Calculated results with some random noise added

## monoclinic ZrO2 (P21/c), Sr_Zr-Ti_Zr pair
approximate HSE06 results
remark: the host may rearrange around Sr_Zr–Ti_Zr(0); the host may rearrange around Sr_Zr(0)
binding energy in the neutral charge state: 1.38 eV

## silicon, nearest-neighbour pair of Se on the Si sublattice and a single Se atom replacing Si
approximate HSE06 results
binding energy (positive if they attract) (Se_Si(0) + Se_Si(0) → Se_Si–Se_Si(0)): 1.84 eV

## α-quartz SiO2, P on Si's site next to interstitial O
approximate HSE06 results
association energy for P_Si(+1) + O_i(-1) → P_Si–O_i(0): 1.89 eV

## 4H-SiC, nearest-neighbor pair of a Sc_Si substitution and a boron atom occupying a carbon site
approximate HSE06 results
remark: B_C–Sc_Si(+3) can rearrange into a lower defect; B_C–Sc_Si(+3) has rearranged away from the named sites; B_C–Sc_Si can rearrange into a lower defect
binding energy of the +3 complex: 1.98 eV

## cubic InP (F-43m), substitutional Sn on the In site directly beside a single Si atom replacing In
approximate HSE06 results
binding energy at E_F = the valence band's top: -0.11 eV

## zinc-blende GaSb (F-43m), complex of a Ga vacancy and the Sb vacancy
approximate HSE06 results
remark: v_Sb can rearrange into a lower defect
binding energy (positive if they attract) (between neutral defects): 1.91 eV

## sapphire (Al2O3), Ca occupying one Al site with Ti substituting for Al as its nearest neighbour
approximate HSE06 results
binding energy of the pair in charge state +2: 0.13 eV

## bixbyite Sc2O3, nearest-neighbor pair of substitutional Mg on the Sc sublattice and a Mg_Sc substitution
approximate HSE06 results
binding energy (positive if they attract) (Fermi level at mid-gap): -0.39 eV

## zinc-blende SiGe (F-43m), As on Si's site next to Sb on Si's site, an ordered alloy
approximate HSE06 results
binding energy of the +2 complex: -0.36 eV

## monoclinic HfO2, F_O substitution paired with Sn on the Hf site
approximate HSE06 results
binding energy associated with F_O(+1) + Sn_Hf(0) → F_O–Sn_Hf(+1): -0.05 eV

## β-Ga2O3, Hf_Ga-S_O complex
approximate HSE06 results
remark: Hf_Ga–S_O(+5) may not be converged; the host may rearrange around Hf_Ga–S_O(+5); S_O(+4) may not be converged; the host may rearrange around S_O(+4)
defect-pair binding energy for Hf_Ga(+1) + S_O(+4) → Hf_Ga–S_O(+5): -1.74 eV

## 2H-WS2 (P63/mmc), C at a site normally held by S with the C_S substitutional defect as its nearest neighbour
approximate HSE06 results
complex binding energy, C_S(0) + C_S(0) → C_S–C_S(0): 0.61 eV

## bulk 2H-MoS2, F on S's site next to Ti on Mo's site
approximate HSE06 results
binding energy (positive if they attract) (F_S(0) + Ti_Mo(-1) → F_S–Ti_Mo(-1)): 1.28 eV

## wurtzite AlN, C at a site normally held by N and S on the N sublattice side by side
approximate HSE06 results
E_B (neutral): 3.92 eV

## zinc-blende GaAs, B on Ga's site next to Cu on Ga's site
approximate HSE06 results
binding energy of the pair in charge state -2: 0.14 eV

## hexagonal GaN, Sc atom occupying a Ga site next to Sn substituting for Ga
approximate HSE06 results
binding energy (positive if they attract) (between neutral defects): 0.4 eV

## rutile TiO2, vacancy of O next to a vacancy of Ti
approximate HSE06 results
remark: sensitive to the host's soft mode
binding energy when E_F lies at the host's own trapped electron's level: 0.38 eV

## h-BN (P63/mmc), substitutional Mg on the B site as a nearest neighbour of substitutional Al on the B site
approximate HSE06 results
remark: Al_B–Mg_B(0) has rearranged away from the named sites
charge-neutral pair binding energy: 1.02 eV

## diamond-cubic Ge (Fd-3m), single Ge vacancy directly beside interstitial Li
approximate HSE06 results
remark: the atom fills the vacancy
charge-neutral pair binding energy: 1.21 eV

## rhombohedral LaAlO3, Si on Al's site next to a vacancy of O
approximate HSE06 results
binding energy associated with Si_Al(+1) + v_O(0) → Si_Al–v_O(+1): 0 eV

## cubic diamond (C), B_C substitutional defect immediately neighbouring O substituting for C
approximate HSE06 results
pair binding energy for a Fermi level at the valence band's top: 3.75 eV

## cuprite Cu2O, nearest-neighbor pair of a vacant Cu site and Mg at a Cu site
approximate HSE06 results
remark: the host may rearrange around Mg_Cu(-1)
equilibrium binding energy at the conduction band's bottom: 1.44 eV

## zinc-blende AlAs (F-43m), nearest-neighbour pair of Si substituting for Al and substitutional Te on the As site
approximate HSE06 results
binding energy (positive if they attract) (Fermi level at mid-gap): -0.48 eV

## Hf0.5Zr0.5O2 in hafnia's polar orthorhombic form, with Hf and Zr in alternate (001) planes, substitutional Ga on the Hf site paired with Si substituting for Hf at nearest-neighbour distance
approximate HSE06 results
remark: the host may rearrange around Ga_Hf–Si_Hf(+2); the host may rearrange around Ga_Hf(+1)
charge-conserving binding energy for Ga_Hf(+1) + Si_Hf(+1) → Ga_Hf–Si_Hf(+2): 0.41 eV

## wurtzite ZnO, S on O's site next to interstitial Zn
approximate HSE06 results
E_B (neutral): 0.09 eV

## rutile GeO2, N on O's site next to N on O's site
approximate HSE06 results
complex binding energy, N_O(-1) + N_O(0) → N_O–N_O(-1): 0.66 eV

## CuAu-I ordered InGaAs2 (P-4m2), substitutional S on the As site next to the In vacancy, an ordered alloy
approximate HSE06 results
remark: v_In can rearrange into a lower defect
neutral-state association energy: 1.39 eV

## wurtzite BeO, nearest-neighbor pair of the Be vacancy and B replacing a Be atom
approximate HSE06 results
neutral-state association energy: 7.25 eV